ML-hybrid DFT (HSE06) predicts that the point defect N_{O} in zircon-type YbVO4 (remark: further charges may be stable) has a (1+/0) defect level above the top of the valence band of 1.32 eV.

ML-hybrid DFT (HSE06) predicts that the point defect Ge_{As} in cubic PtAs2 (Pa-3) (remark: further charges may be stable) has a (1+/0) defect level above the top of the valence band of 0.01 eV.

ML-hybrid DFT (HSE06) predicts that the point defect Se_{F} in orthorhombic NH4CsF2 (Pnma) (remark: further charges may be stable) has a (1+/0) defect level above the top of the valence band of 3.46 eV.

ML-DD-RSH-CAM gives the point defect v_{O} in monoclinic Sr6Zn5W3C4O26 (P21) (remark: further charges may be stable) a (1+/0) defect level above the top of the valence band of 2.55 eV.

ML-hybrid DFT (HSE06) gives the point defect H_{i} in orthorhombic Ti3O3N2 (Cmcm) (remark: further charges may be stable) a (1+/0) defect level above the top of the valence band of 2.81 eV.

ML-hybrid DFT (HSE06) predicts that C vacancy in GeC (R3m) (remark: further charges may be stable) has a (1+/0) defect level above the top of the valence band of 1.33 eV.

ML-r2SCAN with HSE06 band edges predicts that S on Cd's site in Cd3BeS4 (P-43m) (remark: further charges may be stable) has a (1+/0) defect level above the top of the valence band of 0.84 eV.

ML-hybrid DFT (HSE06) predicts that the point defect H_{i} in monoclinic Mg2V2O7 (P21/c) (remark: further charges may be stable) has a (1+/0) defect level above the top of the valence band of 2.63 eV.